Compound; Space group; Functional; Plasma energy ħω_p [eV]
Y2InCuGa4; Amm2; ML-r²SCAN; 3.48
Y6As3SeO2; C2/m, No. 12; ML-r²SCAN; 3.22